Estimated by a model fitted to DFT

ML-predicted r2SCAN+rVV10 gives Cu3Au(111) covered by ZrB2(0001) a work of separation of 3.94 J/m².